Predictions of a model fitted to DFT (not calculations).

ML-PBEsol run on HfIn₂MgN₄ in I-42m finished: predicted band gap = 1.20 eV
ML-PBE0 run on Si₃N₄ in P6₃/m, B replacing Si (remark: further charges may be stable) finished: (0/-) CTL above the VBM = 1.01 eV